Surrogate-model predictions

estimated HSE06 run on 2H-AlN, Na on the Al site adjacent to a native N interstitial (remark: shallow levels aren't counted) finished: (-/2-) charge transition level above the VBM = 3.6 eV
ML-estimated HSE06 run on zinc-blende GaSb (F-43m), migration of the Sn(Ga)–Vac(Ga) pair, q = 0 finished: migration barrier = 1.79 eV
surrogate r2SCAN run on wurtzite BeO (P6_3mc), N(i) diffusion, q = +3 finished: migration barrier = 2.18 eV
ML-estimated r2SCAN run on zinc-blende ZnSe (F-43m), Mo(i) diffusion, q = +4 finished: migration barrier = 1.47 eV
ML-predicted HSE06 run on bixbyite In2O3 (Ia-3), La on the In site adjacent to S on the O site finished: binding energy of the complex (Fermi level at the host's own trapped hole's level, energy released on pairing) = 0.07 eV
estimated HSE06 run on 3C-SiC, C vacancy defect adjacent to the Cr interstitial finished: binding energy of the complex (Vac(C)^2+ + Cr(i)^+ → (Vac(C)-Cr(i))^3+, energy released on pairing) = 0.81 eV
surrogate HSE06 run on alpha-Al2O3 (R-3c), La on Al's site next to Li on Al's site (remark: shallow levels aren't counted) finished: (+/0) charge transition level above the VBM = 0.96 eV
estimated HSE06 run on zinc-blende BN, Ba on the B site adjacent to Sb on the B site finished: binding energy of the complex (Ba(B)^+ + Sb(B)^2+ → (Ba(B)-Sb(B))^3+, energy released on pairing) = -0.39 eV
ML-HSE06 run on ordered Hf0.5Zr0.5O2 (Pc), Cd on the Zr site adjacent to the Li interstitial, an ordered alloy (remark: shallow levels aren't counted) finished: (+/0) charge transition level above the VBM = 0.88 eV
estimated HSE06 run on zinc-blende Si0.5Ge0.5 (F-43m), In on the Ge site adjacent to Pt on the Si site, an ordered alloy (remark: shallow levels aren't counted) finished: (0/-) charge transition level above the VBM = 0.46 eV
surrogate r2SCAN run on zinc-blende ZnTe (F-43m), interstitial vanadium diffusion, q = +3 finished: migration barrier = 1.28 eV
ML-HSE06 run on α-quartz GeO2 (P3121), La on Ge's site next to interstitial Mn (remark: shallow levels aren't counted) finished: (0/-) charge transition level below the CBM = 0.37 eV
estimated HSE06 run on rhombohedral perovskite LaAlO3, Ge on the Al site adjacent to the C interstitial (remark: shallow levels aren't counted) finished: (-/2-) charge transition level above the VBM = 5.06 eV
surrogate HSE06 run on hexagonal La2O3 (P-3m1), Mg on La's site next to Se on O's site (remark: shallow levels aren't counted) finished: (7+/5+) charge transition level above the VBM = 0.32 eV
surrogate HSE06 run on hafnon (HfSiO4), B on the Si site adjacent to Te on the O site finished: binding energy of the complex (B(Si)^- + Te(O)^0 → (B(Si)-Te(O))^-, energy released on pairing) = 1.13 eV
ML-estimated HSE06 run on beta-Ga2O3 (C2/m), F on the O site adjacent to P on the Ga site (remark: shallow levels aren't counted) finished: (3+/+) charge transition level above the VBM = 2.97 eV
ML-estimated HSE06 run on cubic BAs (F-43m), interstitial F next to interstitial Fe finished: binding energy of the complex (F(i)^- + Fe(i)^+ → (F(i)-Fe(i))^0, energy released on pairing) = 1.02 eV
ML-HSE06 run on Cu2O (Pn-3m), In on Cu's site next to W on Cu's site finished: binding energy of the complex (In(Cu)^+ + W(Cu)^+ → (In(Cu)-W(Cu))^2+, energy released on pairing) = -0.42 eV
estimated HSE06 run on rhombohedral LiTaO3 (R3c), Zr(i) diffusion, q = +4 finished: migration barrier = 3.51 eV
estimated HSE06 run on diamond cubic Si (Fd-3m), Co interstitial adjacent to a native Si interstitial (remark: shallow levels aren't counted) finished: (+/0) charge transition level above the VBM = 0.56 eV
ML-HSE06 run on wurtzite GaN (P63mc), C on N's site next to interstitial N (remark: shallow levels aren't counted) finished: (3+/2+) charge transition level above the VBM = 0.4 eV
estimated HSE06 run on zinc-blende InP (F-43m), migration of the Cl(P)–Vac(P) pair, q = -1 finished: migration barrier = 2.33 eV
surrogate HSE06 run on cubic Sc2O3, Cl on the O site adjacent to the Na interstitial finished: binding energy of the complex (Cl(O)^+ + Na(i)^+ → (Cl(O)-Na(i))^2+, energy released on pairing) = -0.08 eV
surrogate HSE06 run on monoclinic ZrO2 (P2_1/c), Be on the Zr site adjacent to Li on the Zr site finished: binding energy of the complex (Be(Zr)^2- + Li(Zr)^- → (Be(Zr)-Li(Zr))^3-, energy released on pairing) = 0.77 eV
estimated HSE06 run on o-HfO2 (Pca2_1), N on the O site adjacent to P on the Hf site (remark: shallow levels aren't counted) finished: (2+/0) charge transition level above the VBM = 1.92 eV
estimated HSE06 run on anatase TiO2 (I41/amd), Na on Ti's site next to Nb on Ti's site (remark: shallow levels aren't counted) finished: (+/0) charge transition level above the VBM = 1.08 eV
ML-estimated HSE06 run on 2H-MoS2 (P6_3/mmc), La on the Mo site adjacent to Ta on the Mo site finished: binding energy of the complex (neutral pair from neutral constituents, energy released on pairing) = 0.59 eV
ML-HSE06 run on orthorhombic YF3 (Pnma), migration of the N(F)–Vac(F) pair, q = -1 finished: migration barrier = 0.87 eV
ML-HSE06 run on cassiterite (SnO2), P on the O site adjacent to Sb on the Sn site (remark: shallow levels aren't counted) finished: (6+/4+) charge transition level above the VBM = 0.98 eV
ML-predicted HSE06 run on ceria (CeO2) (Fm-3m), vacancy of O next to interstitial Cu finished: binding energy of the complex (Vac(O)^0 + Cu(i)^+ → (Vac(O)-Cu(i))^+, energy released on pairing) = 1.26 eV
ML-estimated HSE06 run on bulk 2H-WS2 (P6_3/mmc), Zr(i) diffusion, q = +4 finished: migration barrier = 1.48 eV
surrogate HSE06 run on zinc-blende GaAs, F on the As site adjacent to O on the As site finished: binding energy of the complex (F(As)^0 + O(As)^+ → (F(As)-O(As))^+, energy released on pairing) = 1.06 eV